Au7Fe2In (P4/nmm)
functional: ML-r2SCAN
absolute spin polarisation at the Fermi level: 0.4 %